Estimates, from a fitted model

Columns: ML-estimated bandgap [eV]; ML-estimated enthalpy of formation ΔH_f [eV/atom]; ML-estimated bulk modulus [GPa]; ML-estimated Debye temperature [K]; ML-estimated volume per atom [Å^3]
Zr0.9Fe0.1O2 (zirconium iron oxide), 3.63 -3.57 193 554 11.5
Ba3GeEr2Se8, 2.01 -1.87 43.2 208 29
RhSF, 1.52 -1.14 68 306 14.9
Tl2O2.92S0.08, 2.37 -0.85 110 219 15.2
CrBi1.5As0.5I2O11, 2.45 -0.97 51 258 14.5
LiMgAs0.82V0.18O4, 3.96 -2.33 88 579 11.0
CsTaWS6 (cesium tantalum tungsten sulfide), 1.66 -0.95 19.6 166 27
Cu1.8Ni0.2O (copper nickel oxide), 2.41 -0.65 119 203 12.5